Surrogate-model predictions

We ran surrogate HSE06 on the Cl_S-Ga_Mo complex in 2H-MoS2 (P63/mmc) and found that its binding energy associated with Cl_S(+1) + Ga_Mo(-2) → Cl_S–Ga_Mo(-1) is 1.53 eV.

When Sb replacing a Ca atom beside a Ge_Ca substitution in CaF2 (Fm-3m) is calculated with surrogate HSE06 (remark: shallow levels aren't counted), the +1/-1 level, VBM-referenced is 6.18 eV.

We ran estimated HSE06 on a nearest-neighbor pair of a germanium atom occupying an aluminum site and a Be_Al substitution in α-Al2O3 (remark: shallow levels aren't counted) and found that its transition level below conduction band (0/-2) is 2.03 eV.

When a complex of P on the In sublattice and a single Ti atom replacing In at nearest-neighbour separation in c-In2O3 is calculated with surrogate HSE06 (remark: shallow levels aren't counted), the energy of the +3/+1 transition above the valence band top is 2.3 eV.

When Zn substituting Zr and migrating via a Zr vacancy in charge state -4 in ZrO2 (monoclinic) is calculated with ML-r2SCAN, the energy barrier for diffusion (excluding formation) is 2.63 eV.

When P on Si's site next to interstitial K in α-quartz SiO2 (P3221) is calculated with estimated HSE06, the complex binding energy with E_F at mid-gap is -1.16 eV.

When W at a site normally held by B next to the Be interstitial in h-BN is calculated with surrogate HSE06, the fixed-charge binding energy for W_B(-1) + Be_i(0) → W_B–Be_i(-1) is 1.98 eV.

When the nearest-neighbour pair of the Mn-on-La substitution and one Te atom in place of a host O atom in hexagonal La2O3 is calculated with ML-HSE06, the binding energy for all-neutral constituents is 1.62 eV.